monoclinic ordered HfGe0.5Si0.5O4 [C2/m], (001)-oriented surface | ML-DFT-r2SCAN | surface energy 1.1 J/m²
hexagonal Rh3Au [P6_3/mmc], (0001)-oriented surface | ML-DFT-r2SCAN | surface energy 1.6 J/m²
rhombohedral Rh2B15 [R-3m], (22-43)-oriented surface | ML-DFT-r2SCAN | surface energy 2.2 J/m²
Ge3Ga [Pmmn], (100) surface | ML-DFT-r2SCAN | surface energy 0.9 J/m²
CuGa3P2S2 [P-4m2], (001) surface | ML-r2SCAN+rVV10 | surface energy 0.6 J/m²
orthorhombic AgBi3Pd8PtS3 [Cmc2_1], (310)-oriented surface | ML-DFT-r2SCAN | surface energy 0.8 J/m²
monoclinic Ru35SnN18 [Cm], (10-1)-oriented surface | ML-DFT-PBEsol | surface energy 2.5 J/m²
tetragonal potassium tetraiodopalladate(II) [P4/mmm], (100)-oriented surface | ML-r2SCAN+rVV10 | surface energy 0.2 J/m²
orthorhombic MoMn2C [Cmcm], (112)-oriented surface | ML-DFT-r2SCAN | surface energy 2.3 J/m²
orthorhombic ordered La3Al0.5Ga0.5Te6 [P2_12_12], (100)-oriented surface | ML-r2SCAN+rVV10 | surface energy 0.6 J/m²
Zr3Co2Ru [P-3m1], (10-11) surface | ML-DFT-r2SCAN | surface energy 2.3 J/m²
N3Pt4Ga [I4/mmm], (001) surface | ML-DFT-r2SCAN | surface energy 0.9 J/m²
triclinic LiAlSn2(BO3)4 [P-1], (010)-oriented surface | ML-r2SCAN+rVV10 | surface energy 1.1 J/m²
ScCoB [Pnma], (101) surface | ML-DFT-r2SCAN | surface energy 1.8 J/m²
tetragonal LiV4Os5 [I4/m], (210)-oriented surface | ML-DFT-r2SCAN | surface energy 3.2 J/m²
rhombohedral CsHf3N4 [R-3m], (12-35)-oriented surface | ML-DFT-PBEsol | surface energy 0.9 J/m²